| Compound | Symmetry | Method | Smallest eigenvalue of the unscreened plasma frequency tensor [eV] |
|---|---|---|---|
| Rh8AuB5 | C2/m, #12 | ML-DFT (r2SCAN) | 3.39 |
| Sr3YIr2 | C2/m, #12 | ML-DFT (r2SCAN) | 1.97 |
| V5Mo4Co | R-3m, #166 | ML-DFT (r2SCAN) | 4.31 |
| Al5Cu3AgRh3 | Cmmm, #65 | ML-DFT (r2SCAN) | 4.32 |